Estimates from a network trained on simulations for possibly hypothetical materials (not simulated directly)

Hf6GaCu2Sn3O3 in Cmcm | ML-r2SCAN | cell volume per atom 16.9 Å^3/atom
EuSnF7 in P21/c, evaluated at temperature T = 300 K | ML-r2SCAN | v_median of heat-carrying phonons 2.11 km/s